Approximate values from a learned model.

ML-r2SCAN+U predicts that Mn2Cu4YCaSr4O14 (space group C2/m) has a plasma frequency of 1.7 eV. ML-r2SCAN+rVV10 with HSE06 band edges predicts that Co (0001)/KBr (001) has an electron barrier of 2.3 eV. ML-r²SCAN gives CoMnB2 (space group Amm2) a bulk modulus of 246 GPa. ML-r2SCAN+U and HSE06 gives HgSnF6 (space group R-3) an electronic permittivity of 2.4. ML-r2SCAN+rVV10 predicts that α-Ta (110) on zircon-type TbVO4 (110) (remark: this method failed a lab check) has a work of separation of 2.3 J/m². ML-r2SCAN+rVV10 gives Al(111) on TaN-ended Ta2N(−12−11) (ε-Fe2N structure) (remark: this method failed a lab check) a work of separation of 3.1 J/m². ML-r2SCANh gives Ca2ScTaO6 (space group P21/c) a static dielectric constant of 30. ML-r2SCAN+rVV10 predicts that rhombohedral NaHF2 (01-12) on palmierite-type Ba3V2O8 (0001), lattice match 2 (remark: this method failed a lab check) has a work of separation of 0.4 J/m². ML-r²SCAN predicts that the (210) surface of La2HfO4 (space group Fd-3m) has a work function of 2.6 eV. ML-r2SCAN+rVV10 predicts that the As (0001)/monolayer WSi2N4 junction has a unrelaxed work of separation of 0.3 J/m². ML-r2SCAN+rVV10 with HSE06 band edges gives a Te self-interstitial (Te(i)) in GaAl3Te2Se4 (space group R-3m) (in the growth that favours it most) (remark: further charges may be stable) a formation energy with Fermi level in mid gap of 1.6 eV. ML-r2SCAN+U gives MnKAs2O7 (space group P-1) a hole mass of 7 m_e. ML-r²SCAN predicts that Sn at infinite dilution in tantalum metal (Ta) (space group Im-3m) has a heat of solution from its element of -0.4 eV. ML-r²SCAN gives amorphous SiO2/HfO2 with an oxide layer of 50% Tm and 50% Y (remark: a learned potential made the glass; this method failed a lab check; the HfO2 is largely crystalline) a threshold shift of -0.32 V. ML-r²SCAN predicts that NiLaFe4 (space group C2/m) has a bulk modulus of 106 GPa. ML-r²SCAN predicts that amorphous Si71Al19Ta10 oxide (remark: a learned potential made the glass) has a formation energy of -2.9 eV/atom.